Surrogate-model predictions for real and hypothetical materials (not calculations).

Within ML-r2SCAN, quasi-harmonic to first order, Pd2IrRh4B4 in Fmmm is found to have a mean linear thermal expansion coefficient at 300 K from r2SCAN of 8.0 10⁻⁶/K.
Within ML-r2SCAN, quasi-harmonic to first order, triclinic Ca7 Li16 O28 Si7 in No. 2 is found to have a mean linear thermal expansion coefficient at 300 K from r2SCAN of 13.8 10⁻⁶/K.
Ba3Ag2Ge2 in C2/m was studied in ML-r2SCAN, quasi-harmonic to first order, where its mean linear thermal expansion coefficient at 300 K from r2SCAN equals 18.4 10⁻⁶/K.
wolframite-type gallium niobate was studied in ML-r2SCAN, quasi-harmonic to first order, where its mean linear thermal expansion coefficient at 300 K from r2SCAN equals 6.0 10⁻⁶/K.